Predictions of a model fitted to DFT for materials that may not exist

Calculations on a neutral Pt vacancy in Pt3In5 (space group I4/mmm) (Pt-rich) with ML-r²SCAN yield a defect formation energy of 0.76 eV. With ML-r²SCAN, we obtain for tetragonal TiAgRh6 (space group P4/mmm) a shear modulus of 104 GPa. Calculations on triclinic Ca3Zn4Fe8Pt2Au(011) surface (space group P-1) with ML-r²SCAN yield a work function of 3.45 eV. With ML-r²SCAN, we obtain for monoclinic Ba2InRuO6 (space group P21/c) an energy of formation of -2.22 eV per atom. With ML-r2SCAN+rVV10, we obtain for amorphous Ta55W26Al19 oxide (remark: a learned potential made the glass) a Young's modulus of 66 GPa. With ML-HSE06, we obtain for monoclinic RbLi2Bi3Te6 (space group C2/m) an estimated band gap of 1.54 eV. Calculations on nickel incorporated on the silicon sublattice (Ni(Si)) in monoclinic HgSiSbP (space group Cc) with ML-HSE06 (remark: further charges may be stable) yield a transition level above valence band (0/-1) of 0.13 eV. Calculations on hexagonal SrSi4O9 (space group P-6c2) with ML-r²SCAN yield an electronic permittivity by r2SCAN of 2.73.